Values estimated by a neural network for possibly hypothetical materials (not simulated directly).

With ML-r2SCAN, we obtain for Al18 Os1 Ti9 Zr2 in Pmm2 a shear modulus μ of 89 GPa.
With ML-r2SCAN, we obtain for Cu8 O19 Y8 in F4̄3m a shear modulus μ of 48 GPa.
Calculations on As3 Si1 Sr1 in P1 with ML-r²SCAN+rVV10 yield a shear modulus μ of 22 GPa.
Calculations on MgScSiSbSe2 in P63mc with ML-r²SCAN+rVV10 yield a shear modulus μ of 29 GPa.